Crystal, Method, Interface energy [J/m²]
film of NiGe on Cd2SeTe(110), ML-DFT (r2SCAN), 1.1
WSi2 on InAlP2(001), ML-DFT (r2SCAN), 1.9
film of Mo3Ge on Ga2AsP(110), ML-DFT (r2SCAN), 1.4
YRh5 on InAlP2(110), ML-DFT (r2SCAN), -1.3
film of PtSi on diamond(110), ML-DFT (r2SCAN), 3.9
film of ZrRu on O-terminated diamond(100), ML-DFT (r2SCAN), -5.1
film of ZrNi2Si2 on 4H-SiC(0001), ML-DFT (r2SCAN), 1.7
Ni3Si on 4H-SiC(000-1), ML-DFT (r2SCAN), 1.5
Mo2N on ZnO(10-10), ML-DFT (r2SCAN), 1.1
film of ZrVSi on InGaAs2(110), ML-DFT (r2SCAN), 0.3
film of CuTe on AlGaSb2(001), ML-DFT (r2SCAN), 0.3
film of TaTe2 on InGaP2(110), ML-DFT (r2SCAN), 0.7
film of NiSi2 on 6H-SiC(0001), ML-DFT (r2SCAN), 1.6
film of HfMo2 on β-Ga2O3(100), ML-DFT (r2SCAN), -2.5
film of YGa on InAlP2(001), ML-DFT (r2SCAN), -1.0
YGa on GaAs(001), ML-DFT (r2SCAN), -0.7